Machine-learning estimates, not calculations

Al2O3 [C2/m], P_O with a neighbouring V_O in charge state -1, θ-phase
functional: ML-estimated r2SCAN
activation energy for migration: 4.37 eV

MgO [Fm-3m], I(i), q = +3, rock-salt
functional: surrogate r2SCAN
migration barrier: 2.4 eV